Estimates from a network trained on simulations for real and hypothetical materials:

When HoNiSb(110) (F-43m) on top of ZnS(110) (F-43m) is calculated with ML-r2SCAN+rVV10, the interfacial dipole shift is -1.0 eV.
We ran ML-r2SCAN+rVV10 on PbSe(110) (Fm-3m) on top of SrTa4O11(10-12) (P6_322) and found that its interfacial dipole shift is -0.2 eV.
We ran ML-r2SCAN+rVV10 on CdTe(100) (F-43m) on top of Si3N4(10-10) (P6_3/m) and found that its interfacial dipole shift is -0.9 eV.
We ran ML-r2SCAN+rVV10 on CdS(11-20) (P6_3mc) on top of BaO(100) (Fm-3m) and found that its interfacial dipole shift is 2.4 eV.